Estimated by a model fitted to DFT

With ML-predicted HSE06, we obtain for a defect pair of a vacant Si site and a Sn-on-C substitution in 4H-SiC a binding energy (neutral pair from neutral constituents, positive if bound) of 4.47 eV.

With estimated HSE06, we obtain for diffusion of the Se_Si-Vac_Si complex in diamond-cubic Si (q=-2) a migration barrier of 1.76 eV.